Estimates, from a fitted model

# ML-estimated average atomic volume [Å³]; ML-estimated Debye temperature [K]
GdY3 32.6, 211
ZrGaAg2 [Fm-3m] 17.54, 232
SrSi₂Ni₂Ru 16.26, 362
Ni₃(ScSe)₂ [R3̄m, No. 166] 15.92, 317
MnI₁.₉₈Br₀.₀₂ 34.3, 138
Sr9Nb2B12 19.90, 352
AlCr₃Si₄ 12.48, 679
CaTi₃Al₂O 16.62, 455
LaSbBr₂O₂ 21.7, 211
BaCd₂V₂O₈ 14.05, 332
SbSCl 25.1, 186
CsOGeN 19.13, 258
CaK₂O₇Ta₂ 14.09, 443
Rb2NaYb3FeCl15 27.8, 176
Rb3Sb2Cl6.3Br2.7 33.2, 154
C10ClOF4 12.74, 235
AgFeW2O8 12.20, 337
ZrCsH₆O₃F₆ 12.43, 242
EuIn₃ 26.1, 180
TmB₂Pt₂ 13.72, 242
Ca₅AsS₂Br₄N₅ 22.0, 260
YbAgCu₃.₉₄Fe₀.₀₆ 15.11, 272
Sn₃C₈O₇RhN₅ 18.56, 215
YV₂IO₉ 13.88, 349